Compound; Symmetry; Case; Functional; Remark; Result
GaInP2; P-4m2, #115; (112) surface plane, from the bulk band edges; ML-HSE06; -; IP 5.57 eV
lead zirconium oxide; Amm2, #38; -; ML-r2SCAN; -; ΔEf -2.72 eV atom⁻¹
Mg3SbP; Pm-3m, #221; -; ML-r2SCAN; -; hole effective mass mh* 0.40 m_e
Ca3RhIr2Al2Sn; Amm2, #38; -; ML-r2SCAN; -; free-carrier plasma frequency 3.45 eV
MgGaSi2AsIr; P4/nmm, #129; (001) surface plane; ML-RPBE; -; RPBE-calculated hydrogen adsorption energy ΔE_H* 0.01 eV
C13H9BrPo2O2S; P-1, #2; -; ML-HSE06; -; estimated bandgap energy 2.64 eV
I4/mmm Y2BiO2(001) on P4/nmm BiOF(001); -; -; ML-r²SCAN+rVV10; this method failed a lab check; work of interfacial separation 1.93 J/m²
Fr3Rb2HgF7; P21/c, #14; -; ML-HSE06; -; high-frequency dielectric constant 2.28
C24H14; P21/c, #14; -; ML-r²SCAN+rVV10; -; hole effective mass mh* 4.0 m_e
F-43m ZnS(110) on I4/mmm TiAl3(101); -; -; ML-r²SCAN+rVV10; this method failed a lab check; work of interfacial separation 1.70 J/m²
Li3MnO4; P-43m; (100) surface, from the bulk band edges; ML-HSE06; -; IP 6.21 eV
LiCs3Cr2O8; Pnma, #62; -; ML-r2SCAN; -; conduction-band effective mass 12.0 m_e